Predictions of a model fitted to DFT for possibly hypothetical materials.

At the ML-r²SCAN+rVV10 level, bilayer VI$_2$ (remark: this method failed a lab check) shows an ideal work of separation of 0.206 J m-2.

According to ML-r²SCAN+rVV10, bilayer Nb2SiTe4 (remark: this method failed a lab check) has an ideal work of separation of 0.327 J m-2.

At the ML-r²SCAN+rVV10 level, bilayer PtTeSe (remark: this method failed a lab check) shows an ideal work of separation of 0.387 J m-2.

At the ML-r²SCAN+rVV10 level, bilayer NbSe$_4$Cl (remark: this method failed a lab check) shows an ideal work of separation of 0.279 J m-2.

According to ML-r²SCAN+rVV10, bilayer NiI$_2$O$_8$ (remark: this method failed a lab check) has an ideal work of separation of 0.502 J m-2.

According to ML-r²SCAN+rVV10, bilayer P$_2$S$_3$ (remark: this method failed a lab check) has an ideal work of separation of 0.231 J m-2.

At the ML-r²SCAN+rVV10 level, bilayer Sr(OH)$_2$ (remark: this method failed a lab check) shows an ideal work of separation of 0.477 J m-2.

According to ML-r²SCAN+rVV10, bilayer AgLuAs$_2$S$_6$ (remark: this method failed a lab check) has an ideal work of separation of 0.273 J m-2.

At the ML-r²SCAN+rVV10 level, bilayer CaCdH$_2$Se$_6$ (remark: this method failed a lab check) shows an ideal work of separation of 0.285 J m-2.

According to ML-r²SCAN+rVV10, bilayer HfGeTe$_4$ (remark: this method failed a lab check) has an ideal work of separation of 0.345 J m-2.

According to ML-r²SCAN+rVV10, bilayer CuS (remark: this method failed a lab check) has an ideal work of separation of 0.382 J m-2.

At the ML-r²SCAN+rVV10 level, bilayer MoMnTeO$_6$ (remark: this method failed a lab check) shows an ideal work of separation of 0.541 J m-2.

At the ML-r²SCAN+rVV10 level, bilayer RbNi$_5$Cl$_{11}$ (remark: this method failed a lab check) shows an ideal work of separation of 0.231 J m-2.

According to ML-r²SCAN+rVV10, bilayer GeSe$_2$ (remark: this method failed a lab check) has an ideal work of separation of 0.262 J m-2.

According to ML-r²SCAN+rVV10, bilayer V$_2$CTe$_2$ (remark: this method failed a lab check) has an ideal work of separation of 0.377 J m-2.

According to ML-r²SCAN+rVV10, bilayer LuTe$_3$ (remark: this method failed a lab check) has an ideal work of separation of 0.391 J m-2.

According to ML-r²SCAN+rVV10, bilayer TaRuSe$_4$ (remark: this method failed a lab check) has an ideal work of separation of 0.360 J m-2.

According to ML-r²SCAN+rVV10, bilayer RhTeBr (remark: this method failed a lab check) has an ideal work of separation of 0.287 J m-2.

According to ML-r²SCAN+rVV10, bilayer VO(OH) (remark: this method failed a lab check) has an ideal work of separation of 0.787 J m-2.

According to ML-r²SCAN+rVV10, bilayer TaMnTe$_3$ (remark: this method failed a lab check) has an ideal work of separation of 0.327 J m-2.

At the ML-r²SCAN+rVV10 level, bilayer Hf$_5$P$_2$Te$_4$ (remark: this method failed a lab check) shows an ideal work of separation of 0.379 J m-2.

According to ML-r²SCAN+rVV10, bilayer SrCl$_2$O$_4$ (remark: this method failed a lab check) has an ideal work of separation of 0.317 J m-2.

According to ML-r²SCAN+rVV10, bilayer Mn$_2$NiSe$_4$ (remark: this method failed a lab check) has an ideal work of separation of 0.471 J m-2.